{"formula": "Hf4Al3VFe4", "sg": "R-3m", "xc": "ML-DFT-r2SCAN", "bulk resistivity at room temperature [μΩ-cm]": 76}
{"formula": "Al9Ni9Sn2Pd", "sg": "I-4m2", "xc": "ML-DFT-PBEsol", "bulk resistivity at room temperature [μΩ-cm]": 9}
{"formula": "Nb4V9Fe3", "sg": "Pmm2", "xc": "ML-PBEsol with spin–orbit coupling", "bulk resistivity at room temperature [μΩ-cm]": 47}
{"formula": "Y2CrPt3Si4", "sg": "P-4m2", "xc": "ML-DFT-r2SCAN", "bulk resistivity at room temperature [μΩ-cm]": 37}
{"formula": "HfSc17Sn7O15", "sg": "C2/c", "xc": "ML-DFT-r2SCAN", "bulk resistivity at room temperature [μΩ-cm]": 54}
{"formula": "Y3Ti9Nb26", "sg": "P4/mmm", "xc": "ML-DFT-PBEsol", "bulk resistivity at room temperature [μΩ-cm]": 106}
{"formula": "Ni4Zn3", "sg": "P6/mmm", "xc": "ML-DFT-r2SCAN", "bulk resistivity at room temperature [μΩ-cm]": 9}
{"formula": "KCa3Mg4Ni8", "sg": "R-3m", "xc": "ML-DFT-PBEsol", "bulk resistivity at room temperature [μΩ-cm]": 18}
{"formula": "SmRhZn5", "sg": "P4/mmm", "xc": "ML-DFT-r2SCAN", "bulk resistivity at room temperature [μΩ-cm]": 22}
{"formula": "Ba2MgIn7Au2", "sg": "R-3", "xc": "ML-DFT-PBEsol", "bulk resistivity at room temperature [μΩ-cm]": 35}
{"formula": "SrPt2In3", "sg": "Cmcm", "xc": "ML-PBEsol with spin–orbit coupling", "bulk resistivity at room temperature [μΩ-cm]": 29}
{"formula": "Al3Zn2Fe4B2Pd4", "sg": "Cmmm", "xc": "ML-DFT-PBEsol", "bulk resistivity at room temperature [μΩ-cm]": 40}